compound; method; remark; result
P4/mmm BaNb4O6(001) on R-3c GaF3(01-12); ML-r2SCAN+rVV10; this method failed a lab check; work of separation 1.15 J/m²
film of HoTl(100) (Pm-3m) on BaHfN2(001) (P4/nmm); ML-r2SCAN+rVV10 with HSE06 band edges; "this method failed a lab check; 4f levels left out"; electron barrier 0.05 eV